Read every value below as a machine-learned estimate of what the stated method would give, not as a calculation or measurement. Some random noise has been added.

For W at an interstitial site trapped by a dopant-vacancy complex of composition Sn2V in Ge (Fd-3m) (remark: all defects neutral), we find the estimated HSE06 interstitial trapping energy to be 2.6 eV.
Within estimated r2SCAN, the relaxed separation work (lower of the values for leaving the impurity on the film or on the substrate) for Sb(0001) on Al2O3(100) (β-gallia structure) with 7.2 atoms of O per square nanometre between them (remark: not checked against measurements) comes to 0.1 J/m2.
Checked the estimated r2SCAN work of separation (relaxed separated slabs minus the joined interface, per unit area, with the impurity on its preferred side) for the interface between W(110) and α-cristobalite-type SiO2(111) containing C at a dose of 7.6e14 cm^-2 (remark: not checked against measurements) and got 0.71 J/m2.
Using estimated r2SCAN, we find that the dopant segregation energy for one B atom in place of a host Si atom in the interfacial region of NbCrN/Si(001) (remark: an idealized interface) is -1.1 eV.
For one Se atom in place of a host Si atom at an interface site in the LaH2/Si(111) stack (remark: an idealized interface), we find the estimated r2SCAN segregation energy (dopant energy at the best interface site minus that inside the semiconductor) to be about -1.2 eV.
Within estimated r2SCAN, the work of adhesion (energy per area to part the interface into relaxed surfaces, leaving the impurity where the energy is lower) for an overlayer of Sb(0001) on FeB-type TiSi(210) with S impurities at 1.0e15 cm⁻² at the buried interface (remark: not checked against measurements) comes to 0.0 J/m².
In this work, the neutral-interstitial binding energy for the vacancy-dopant cluster Mg2V in Ge (Fd-3m) after capturing Cl at an interstitial site at the estimated HSE06 level is 3.1 eV.
For the segregation energy per atom (most stable interface position minus a position inside the semiconductor) for interstitial F at the interface between WSi2 and Ge(001) (remark: an idealized interface), the estimated r2SCAN value is -1.3 eV.
